Estimates, from a fitted model

For each compound: ML-estimated θ_D [K]; ML-estimated atomic volume [Å³]
Fe2GeC = 434, 10.6
Sc0.87Ce0.13 = 290, 26
CePdB3 = 442, 12.1
Bi2Rh2.9Ir0.6S2 = 199, 18.7
CeCuPb = 222, 25
Co2Ni0.5Pt0.5 = 384, 11.8
CeFeSO0.79F0.21 = 317, 16.8
PtIn5Te8 = 167, 33
Fe0.09Nb0.91 = 294, 17.4
CeRh0.98Ag0.02In5 = 234, 23
TaNiSi (Ima2) = 411, 13.3
Hf7Nb3 = 150, 21
CaAlNi2AsP2 = 374, 16.5
CuIr2Te3.75S0.25 = 159, 23
MgAs = 323, 22
Co2MnSn0.96Sb0.04 = 374, 13.5
DyHfAl2Pd3 = 262, 17.6
ZnSeBr (Pmmn) = 176, 27
Ba2CaZn2P2O2 = 306, 19.9
CaAg1.488Cu0.372P2 = 281, 18.6
Cr5Ge1.84P1.16 = 470, 12.8
Au13Eu (Fm-3c) = 155, 18.4
WP3S9 = 190, 25
Ba0.4Sr0.6Pb3 = 130, 32
MnTlSb2Pt2 = 191, 22
GdTe2 = 203, 29
RbSr3Cu27Si15Pd = 369, 14.6
Ta0.8Ru1.2 = 326, 15.3
BaSPt (P213) = 200, 25
Li6P4W = 364, 16.5
La(SiRh)2 = 362, 17.4
Hf6Co23 = 357, 12.9